ML estimates for possibly hypothetical materials:

formula & theory & remark & result \\
\hline
AgNbO$_3$/YInO$_3$ heterojunction, pseudomorphic on SrTiO$_3$(001) & an ML model of a dielectric-dependent hybrid with spin–orbit coupling & this method failed a lab check & conduction band offset E$_c$(YInO$_3$) − E$_c$(AgNbO$_3$) 2.05 eV \\
KTa$_{0.25}$Nb$_{0.75}$O$_3$/CaSnO$_3$ heterojunction, pseudomorphic on GaInO$_3$(001) & an ML model of a dielectric-dependent hybrid with spin–orbit coupling & this method failed a lab check & conduction band offset E$_c$(CaSnO$_3$) − E$_c$(KTa$_{0.25}$Nb$_{0.75}$O$_3$) 1.05 eV \\
BiLuO$_3$/LaScO$_3$ heterojunction, pseudomorphic on K$_{0.5}$Ag$_{0.5}$TaO$_3$(001) & an ML model of a dielectric-dependent hybrid with spin–orbit coupling & this method failed a lab check & conduction band offset E$_c$(LaScO$_3$) − E$_c$(BiLuO$_3$) 1.58 eV \\
KTa$_{0.5}$Sb$_{0.5}$O$_3$/BaSn$_{0.25}$Ti$_{0.75}$O$_3$ heterojunction, pseudomorphic on LaAl$_{0.25}$Sc$_{0.75}$O$_3$(001) & an ML model of a dielectric-dependent hybrid with spin–orbit coupling & this method failed a lab check & conduction band offset E$_c$(BaSn$_{0.25}$Ti$_{0.75}$O$_3$) − E$_c$(KTa$_{0.5}$Sb$_{0.5}$O$_3$) -0.98 eV \\
Ba$_{0.5}$Pb$_{0.5}$HfO$_3$/PbSnO$_3$ heterojunction, pseudomorphic on SrTiO$_3$(001) & an ML model of a dielectric-dependent hybrid with spin–orbit coupling & this method failed a lab check & conduction band offset E$_c$(PbSnO$_3$) − E$_c$(Ba$_{0.5}$Pb$_{0.5}$HfO$_3$) -0.82 eV \\
LaInO$_3$/SrSn$_{0.25}$Ti$_{0.75}$O$_3$ heterojunction, pseudomorphic on LaInO$_3$(001) & an ML model of a dielectric-dependent hybrid with spin–orbit coupling & this method failed a lab check & conduction band offset E$_c$(SrSn$_{0.25}$Ti$_{0.75}$O$_3$) − E$_c$(LaInO$_3$) -1.32 eV \\
β-Al1.5In0.25Ga0.25O3/β-Al1.25In0.25Ga0.5O3 on β-Ga2O3(001) & an ML model of a dielectric-dependent hybrid with spin–orbit coupling & this method failed a lab check & conduction band offset E$_c$(β-Al$_{1.25}$In$_{0.25}$Ga$_{0.5}$O$_3$) − E$_c$(β-Al$_{1.5}$In$_{0.25}$Ga$_{0.25}$O$_3$) -0.21 eV \\
Ba$_{0.5}$Pb$_{0.5}$HfO$_3$/LaLu$_{0.5}$Sc$_{0.5}$O$_3$ heterojunction, pseudomorphic on Ba$_{0.5}$Sr$_{0.5}$ZrO$_3$(001) & an ML model of a dielectric-dependent hybrid with spin–orbit coupling & this method failed a lab check & conduction band offset E$_c$(LaLu$_{0.5}$Sc$_{0.5}$O$_3$) − E$_c$(Ba$_{0.5}$Pb$_{0.5}$HfO$_3$) 1.94 eV \\
β-In$_{0.25}$Ga$_{1.75}$O$_3$/β-Al$_{1.25}$Ga$_{0.75}$O$_3$ heterojunction, pseudomorphic on β-Ga$_2$O$_3$(001) & an ML model of a dielectric-dependent hybrid with spin–orbit coupling & this method failed a lab check & conduction band offset E$_c$(β-Al$_{1.25}$Ga$_{0.75}$O$_3$) − E$_c$(β-In$_{0.25}$Ga$_{1.75}$O$_3$) 1.25 eV \\
La0.5Y0.5ScO3/CaZrO3 on NdGaO3(001) & an ML model of a dielectric-dependent hybrid with spin–orbit coupling & this method failed a lab check & conduction band offset E$_c$(CaZrO$_3$) − E$_c$(La$_{0.5}$Y$_{0.5}$ScO$_3$) -0.70 eV \\
β-Al$_{1.5}$Ga$_{0.5}$O$_3$/β-AlIn$_{0.25}$Ga$_{0.75}$O$_3$ heterojunction, pseudomorphic on β-Al$_{1.5}$In$_{0.25}$Ga$_{0.25}$O$_3$(001) & an ML model of a dielectric-dependent hybrid with spin–orbit coupling & this method failed a lab check & conduction band offset E$_c$(β-AlIn$_{0.25}$Ga$_{0.75}$O$_3$) − E$_c$(β-Al$_{1.5}$Ga$_{0.5}$O$_3$) -0.81 eV \\
LaScO$_3$/NaTaO$_3$ heterojunction, pseudomorphic on KTaO$_3$(001) & an ML model of a dielectric-dependent hybrid with spin–orbit coupling & this method failed a lab check & conduction band offset E$_c$(NaTaO$_3$) − E$_c$(LaScO$_3$) -2.25 eV \\